Machine-learning estimates for materials that may not exist

Within ML-r2SCAN with hybrid band edges, amorphous Sc0.9Mg0.1O1.45 on Ga2AsSb (remark: a learned potential made the glass; this method failed a lab check) is found to have a conduction band discontinuity (Sc0.9Mg0.1O1.45 relative to Ga2AsSb) of 2.47 eV.